Surrogate-model predictions

CaS (100) covered by MnPt (001)
functional: ML-r2SCAN+rVV10
remark: this method failed a lab check: work of separation
interface separation energy: 1.2 J/m^2

Cmcm BaPd(010) on C2/m CuAl(001)
functional: ML-r2SCAN+rVV10
interface separation energy: 1.6 J/m^2

TiAl (101) covered by NbIr3 (110)
functional: ML-r2SCAN+rVV10
interface separation energy: 5.3 J/m^2

BP (110) covered by LaCuO3 (10-14)
functional: ML-r2SCAN+rVV10
remark: this method failed a lab check: work of separation
interface separation energy: 3 J/m^2

MgCu2 (100) covered by LiPb (01-12)
functional: ML-r2SCAN+rVV10
interface separation energy: 1.7 J/m^2

TiCoSb (110) covered by AgBr (110)
functional: ML-r2SCAN+rVV10
interface separation energy: 1.6 J/m^2

Pd7Se2 (001) covered by TiW (111) [bcc (111)]
functional: ML-r2SCAN+rVV10
interface separation energy: 5.1 J/m^2

Ta2Se3 (10-1) covered by Ni2Si (100)
functional: ML-r2SCAN+rVV10
interface separation energy: 1.5 J/m^2